Calculated results with some random noise added

Formula  Case  Functional  Remark  Binding energy (positive if they attract) (P_Ge(+1) + v_Ge(-1) → P_Ge–v_Ge(0)) [eV]
alpha-quartz GeO2  phosphorus atom occupying a germanium site next to a missing germanium atom  approximate HSE06  the host may rearrange around P_Ge–v_Ge(0); P_Ge–v_Ge can rearrange into a lower defect; v_Ge can rearrange into a lower defect  2.4